Ca3Zn3Sn4Pt4 in P3m1 by ML-r2SCAN → Drude plasma energy ħΩ_p 4.46 eV
monoclinic B6 C2 Cr5 Ta2 Ti3 in Pc, No. 7 by ML-r2SCAN → Drude plasma energy ħΩ_p 2.15 eV
rhombohedral Al2 Ba2 Zn15 in R-3m, No. 166 by ML-r2SCAN → Drude plasma frequency calculated with r2SCAN 3.92 eV
orthorhombic H2 Nb1 in Pmma, No. 51 by ML-r2SCAN+rVV10 → Drude plasma energy ħΩ_p 4.93 eV
tetragonal Au2 Mg1 Sn1 Sr1 in I-4m2, No. 119 by ML-r2SCAN → Drude plasma energy ħΩ_p 5.01 eV
Pt2RhSb in Pmmm by ML-r2SCAN → Drude plasma energy ħΩ_p 3.01 eV
monoclinic Sb3 Ti1 Zr2 in Cm, No. 8 by ML-r2SCAN+rVV10 → Drude plasma energy ħΩ_p 2.51 eV
Sr2Ca2La4MnFe2Te11 in I4/mmm by ML-r2SCAN+rVV10 → Drude plasma energy ħΩ_p 1.49 eV
monoclinic Ba1 Ga2 La2 in C2/m, No. 12 by ML-r2SCAN → Drude plasma energy ħΩ_p 1.66 eV
rhombohedral Ca1 Sc1 Se2 in R-3m, No. 166 by ML-r2SCAN → Drude plasma energy ħΩ_p 3.90 eV
monoclinic Ag5 Co2 La4 in P2/m, No. 10 by ML-r2SCAN → Drude plasma energy ħΩ_p 2.43 eV
orthorhombic Au12 Cu2 Ir1 Ni3 Zr4 in Amm2, No. 38 by ML-r2SCAN → Drude plasma energy ħΩ_p 3.21 eV